Machine-learning estimates, not calculations

Q: What does ML-r2SCAN+rVV10 give for an Os(0001) coating on TaN-terminated TaN(11−21) (ε-TaN structure) (remark: this method has passed no lab check, and failed one on pairs that react)?
A: The work of separation is 3.65 J/m².

Q: What does ML-r2SCAN+rVV10 give for a Nb₂AlC(0001)/ScB₂(10-11) stack?
A: The work of separation is 4.11 J/m².